Surrogate-model predictions:

CuTl3Pa2S6 in R-3
functional: ML-r2SCAN+rVV10
net magnetic moment: 0.000 μB per atom

AuMnZr2 in P4/mmm
functional: ML-DFT-r2SCAN
density: 9.4 g/cm³

C11H15N5O3 in P-1
functional: ML-r2SCAN+U
net magnetic moment: 0.001 μB per atom

Ba4O11V4 in Cmmm
functional: ML-DFT-r2SCAN
magnetisation: 0.003 T

IrSn2 contact to AlGaN2(000-1)
functional: ML-r2SCAN with HSE06 band edges
remark: this method failed a lab check
hole barrier: 1.51 eV

P2Se6Zn9 in Imm2
functional: ML-r2SCAN+rVV10 and r2SCAN
electron polaron mass: 0.147 m_e

O5SiSrTi in P2_1/c, at a temperature of 300 K
functional: ML-DFT-r2SCAN
frequency below which heat is carried (50%): 75.3 cm-1

Ge2N2O in Cmc2_1, Sb substituting for Ge
functional: ML-r2SCAN with HSE06 band edges
remark: further charges may be stable
transition level below conduction band (+1/0): 1.16 eV

EuH3La3O8 in P2_1/m
functional: ML-r2SCAN+U shifted to the HSE06 gap
birefringence at 589 nm: 0.081

Ba3Cu2Ho2Sn4 in P-3m1
functional: ML-DFT-r2SCAN
interband ε2 (0.5 eV): 11.8

ClCrLaO4 in P2_1/c
functional: ML-r2SCAN+U
mean phonon frequency: 347 cm-1

MgPtCuGe in I-4m2
functional: ML-DFT-r2SCAN
plasmonic quality −ε1/ε2 at 633 nm: 0.21

MnO4Sn in P2_1/c
functional: ML-r2SCAN+U and HSE06
birefringence: 0.204

Ca2Cu3Ge4Zn in P-4m2
functional: ML-DFT-r2SCAN
wavelength (dip in reflectance): 518 nm

AgCaSn in P-62m
functional: ML-DFT-r2SCAN
longitudinal sound speed: 4.03 km/s

a-Hf0.33Pb0.32Al0.28Zr0.07O1.54
functional: ML-r2SCAN+rVV10
remark: a learned potential made the glass
mean coordination of the cations: 5.22

Sr4Ca2Hf12Si3As3O6 in P-4m2
functional: ML-DFT-r2SCAN
interband ε2 (1 eV): 13.6

Tl2SrTe2 in R-3m, interstitial H
functional: ML-r2SCAN, against HSE06's band edges
defect's deepest level, from the nearer band edge: 0.349 eV

Ag3AlBa2Zn4 in P-4m2
functional: ML-r2SCAN+rVV10
reflectance (dip in reflectance): 61.9 %

F16N8Sc3Zr21 in Fm-3m
functional: ML-DFT-r2SCAN
Young's modulus: 180 GPa

Cs2F6O2 in P1
functional: ML-DFT-HSE06
predicted least direct gap: 2.78 eV

Ag2Rh3ZnZr3 in Pmm2
functional: ML-DFT-r2SCAN
elastic constant (C12): 128 GPa

BiCu3 in Fm-3m, (100) slab
functional: ML-DFT-r2SCAN
tensile surface stress averaged over directions: 1.38 N/m

Ru2SnSr in P4/m
functional: ML-DFT-r2SCAN
interband ε2 (1.25 eV): 21.0